{"formula": "Ru3Tc on a-ZrO2, with 4.5 interfacial O atoms per nm²", "xc": "ML-r2SCAN", "remark": "a learned potential made the glass; this method failed a lab check", "effective work function [eV]": 4.77}
{"formula": "amorphous Ge27Se11Sb13S49", "xc": "ML-r2SCAN+D3", "remark": "a learned potential made the glass", "formation energy [eV/atom]": -0.21}
{"formula": "Co12ZnI3", "sg": "P4/mmm, #123", "xc": "ML-r2SCAN", "plasma frequency [eV]": 3.23}
{"formula": "Zn3K2S4", "sg": "P2/c", "case": "Zn and K on each other's sites, charge: 0", "xc": "ML-r2SCAN", "energy to exchange two nearby atoms [eV]": 2.63}
{"formula": "orthorhombic MgB4 (001) with a β-Ta2N (10-10) overlayer", "xc": "ML-r2SCAN+rVV10 with HSE06 band edges", "remark": "this method failed a lab check", "electron barrier [eV]": 0.86}
{"formula": "NaCl-type LiI (110)/rhombohedral AlF3 (10-14) heterojunction", "xc": "ML-r2SCAN+rVV10 with HSE06 band edges", "valence offset (film less substrate) [eV]": 5.95}
{"formula": "KNb0.25Sb0.75O3/Ba0.5Ca0.5TiO3 on SrTiO3(001)", "xc": "an ML model of a dielectric-dependent hybrid + spin-orbit coupling", "remark": "this method failed a lab check", "hole barrier from the first layer into the second [eV]": -0.90}
{"formula": "TbCuOS", "sg": "P4/nmm, #129", "xc": "ML-r2SCAN", "remark": "4f levels left out", "estimated band gap [eV]": 1.98}
{"formula": "Zn5Cd5Se8", "sg": "C2/m, #12", "xc": "ML-r2SCAN", "estimated band gap [eV]": 0.64}
{"formula": "CaSn3Te4", "sg": "P2_1/c, #14", "xc": "ML-r2SCAN+rVV10", "bulk modulus [GPa]": 39.4}
{"formula": "Ge3TiO8", "sg": "P2_1/c, #14", "xc": "ML-r2SCAN+rVV10", "formation energy [eV per atom]": -2.26}
{"formula": "crystalline NiW on amorphous SiO2", "xc": "ML-r2SCAN", "remark": "a learned potential made the glass", "unrelaxed work of separation [J/m²]": 1.61}
{"formula": "amorphous Mg56Al44 oxide", "xc": "ML-r2SCAN", "remark": "a learned potential made the glass", "static dielectric constant": 9.2}
{"formula": "a-Y0.7B0.3O1.5/1L MoSe2", "xc": "ML-r2SCAN with hybrid band edges", "remark": "a learned potential made the glass; this method failed a lab check", "electron barrier [eV]": 3.03}
{"formula": "CsLiY2S4", "sg": "Cmcm, #63", "xc": "ML-r2SCAN+rVV10", "electron effective mass [electron masses]": 0.59}
{"formula": "MgV5O10(100) slab", "sg": "P1, #1", "xc": "ML-r2SCAN", "ionization energy [eV]": 4.48}
{"formula": "Ru", "sg": "P6_3/mmc, #194", "case": "isolated V impurity", "xc": "ML-r2SCAN", "heat of solution from its element [eV]": -0.66}
{"formula": "largely disordered MgSr on a-Al2O3", "xc": "ML-r2SCAN", "remark": "a learned potential made the glass; this method failed a lab check", "effective work function [eV]": 3.15}
{"formula": "SnO2–Al2O3–In2O3 glass (64.9 mol% SnO2, 25 mol% Al2O3, 10.1 mol% In2O3)", "xc": "ML-r2SCAN", "remark": "a learned potential made the glass", "static dielectric constant": 12.9}
{"formula": "YZn2Co(010) slab", "sg": "Pmm2, #25", "xc": "ML-r2SCAN", "surface energy [J/m²]": 1.31}
{"formula": "InxGa1−xSb (x = 0.125)–Al0.625Ga0.375As0.1875Sb0.8125 heterointerface, strained to In0.875Ga0.125As (110)", "xc": "ML-HSE06 + spin-orbit coupling", "remark": "this method failed a lab check", "electron barrier from the first layer into the second [eV]": 0.32}
{"formula": "CoZr6I15", "sg": "Im-3m", "case": "(100) surface", "xc": "an ML model of the study of adsorption in HSE06+D4 (starting from r2SCAN+rVV10's structures)", "adsorption energy of CO by HSE06+D4 [eV]": -0.74}
{"formula": "MgGeN2", "sg": "Pna2_1, #33", "case": "nickel-for-magnesium substitution (NiMg), in the growth that favours it most", "xc": "ML-r2SCAN with HSE06 band edges", "remark": "further charges may be stable", "formation energy with Fermi level in mid gap [eV]": 2.10}
{"formula": "InTi2Se4", "sg": "Fd-3m", "case": "(111) surface", "xc": "ML-r2SCAN", "work function [eV]": 4.14}